Estimates, from a fitted model

# ML-estimated E_g [eV]; ML-estimated ε_0; ML-estimated thermal conductivity [W/m·K]; ML-estimated bulk modulus [GPa]
Sr3In2P4O16 = 4.35, 9, 1.9, 77
SnTe0.0385Se0.9245 = 0.81, 45, 1.2, 33.8
Sn1.01In0.01Ga0.007Al0.003Te = 0.25, 140, 2.5, 36.7
Rb2SeCl5.4Br0.6 = 2.48, 7.9, 0.58, 16.0
Mg0.3Ga1.7O3 = 5.13, 10, 8, 175
Pt3Rb4B6O17 = 2.45, 6.3, 3.6, 61
Cs3Sb1.85S0.15Cl9 = 2.69, 11, 0.40, 13.3
LiMg0.9Ca0.1N = 3.25, 13, 5.3, 96